These notes report only estimates from a machine-learned model of what the named methods would give, not calculations or measurements. Some random noise has been added.

For reference, the estimated r2SCAN+rVV10 relaxed work of separation (cost per unit area of detaching the film, with the impurity on the more favourable face) for the Cu(001)/aluminium diboride-type MgB2(10-11) stack with S at an areal density of 9.9 nm^-2 between the layers (remark: this method has passed no lab check, and failed one on pairs that react) is about 1.7 J/m2.
If estimated r2SCAN+rVV10 is used for the interface between Bi(0001) and V-ended aluminium diboride-type VB2(0001) containing 4.1 B atoms per square nanometre (remark: this method has passed no lab check, and failed one on pairs that react), the resulting relaxed film-substrate work of separation is 1.56 J/m2.
Estimated HSE06 interstitial trapping energy for the Na interstitial attached to a cluster of three As substituted next to a vacancy in silicon (remark: all defects neutral): 2.72 eV.
For substitutional Zr on the Ga site with S substituting for O as its nearest neighbour in β-Ga2O3 (remark: all defects neutral), the pairwise binding energy at the estimated HSE06 level of theory is -0.6 eV.
Property: interface segregation energy; system: an interstitial Co atom at the Si(001) face beneath a layer of Cu (remark: an idealized interface); estimated r2SCAN value: -1.90 eV.
For Be substituting for Ge and a single Sc atom replacing Ge side by side in SiGe, estimated HSE06 gives the pair binding energy (energy of the isolated neutral defects minus that of the neutral pair) as about 0.8 eV.
This section concerns the defect in Ge made by adding interstitial H to the SiV complex, whose trap binding energy (last interstitial only, all species neutral, positive if trapped) in estimated HSE06 is 2.7 eV.
The neutral-pair binding energy (positive when the pair is more stable than its separate neutral parts) that estimated HSE06 assigns to the La_W substitutional defect adjacent to the F adatom in monolayer WS2 is 1.7 eV.
The short answer is that the estimated r2SCAN+rVV10 work of separation (relaxed, with the impurity staying on whichever surface gives the lower energy) for the Sb(0001)/Fe2P-type Pd2Si(11-21) junction incorporating a sheet density of 3.8e14 O atoms per cm² (remark: this method has passed no lab check, and failed one on pairs that react) is 0.7 J/m2.
Estimated r2SCAN+rVV10 puts the relaxed adhesion energy (work per area to split the interface, minimized over which surface keeps the impurity) for ζ-Fe2N-type V2C(111) covered first with O impurities at 1.0e15 cm⁻² and then with Sr(111) (remark: this method has passed no lab check, and failed one on pairs that react) at 2.1 J/m2.
